Estimated by a model fitted to DFT

* P63/mmc Cd(0001) on Fm-3m YH2(111): estimated r2SCAN+rVV10 work of separation 1.18 J/m²
* R-3m Ba3V2O8(01-12) on I-42d CuInS2(110): estimated r2SCAN+rVV10 work of separation 0.85 J/m²
* TaGe2(0001)/cubic GeTe(100) junction: estimated r2SCAN+rVV10 (remark: this method failed a lab check: work of separation) work of separation 1.4 J/m²
* CrB4(001)/Mg(10-10) junction: estimated r2SCAN+rVV10 work of separation 2.49 J/m²
* monoclinic MoO2(10-1)/MoSe2(0001) junction: estimated r2SCAN+rVV10 (remark: this method failed a lab check: work of separation) work of separation 0.31 J/m²
* hexagonal MoS2(0001)/BaCO3(001) junction: estimated r2SCAN+rVV10 work of separation 0.28 J/m²
* P-6m2 MoC(10-10) on Pm-3m YPt3(110): estimated r2SCAN+rVV10 work of separation 4.6 J/m²
* Mg(0001)/BaGeF6(11-20) junction: estimated r2SCAN+rVV10 (remark: this method failed a lab check: work of separation) work of separation 0.41 J/m²
* BaSi2O5(100)/ZrMo2O8(20-1) junction: estimated r2SCAN+rVV10 work of separation 0.26 J/m²
* LaGaO3(010) covered by Fe(110): estimated r2SCAN+rVV10 (remark: this method failed a lab check: a work of adhesion's change between two substrates) work of separation 2.29 J/m²
* BaMg2Sb2(0001)/Li2O(111) junction: estimated r2SCAN+rVV10 work of separation 0.62 J/m²
* R-3m RbTbSe2(10-11) on P4/mmm K2PdCl4(111): estimated r2SCAN+rVV10 work of separation 0.6 J/m²